Estimates, from a fitted model

ML-estimated modulus of elasticity [GPa]
V1.6Co1.4Si: 265
Ti2CTe: 206
B2 Pd2 Pt1 Y1 (I4/mmm, tetragonal): 175
Cl2 O15 Se4: 26.3
Y0.9Ca0.1CrO3: 261
C5 Hf1 Ru1 Ta1 V1 Zr1 (Fm-3m, cubic): 391
Ba1 H6 N3 Rb1: 32.7
Pd4Ge3.08Sb8.92: 84
Ar0.75Rb0.25: 4.87
In2 V1 (P6/mmm, hexagonal): 114
Ga4 Se7 Sr1 (Pc, monoclinic): 54
Al1 C1 Fe2 (P6_3/mmc, hexagonal): 240
Ni7 Pt1: 222
Fe5Si0.8Ge0.2B2: 264
Ho2 La1 O7 Sb1: 212
Mo0.05Nb0.95As0.98: 236
Mn1 O5 Se2 Tb2: 95
B4 Ir2 Mo1: 358
Ba3 Gd1 O6 Rh1: 128
Be1 Pb1: 55
Bi1 C4 Nb1 Ti4: 261
Ti0.9Zr0.1B2: 558
Cr3HfN: 287
B2 C1 Os2 Y1: 259
Hf0.6Ti0.4CoSb: 198
Si0.89Ge0.11: 145
Nb1 O8 Rh2 Ta1: 231
Ta0.2Mn2.8: 209
Gd6LuGa4: 77
Zn4As6N12Se: 158
Nd2 S7 Si2: 63
C5 Ca1 Nb1 Ta1 Ti1 Zr1: 361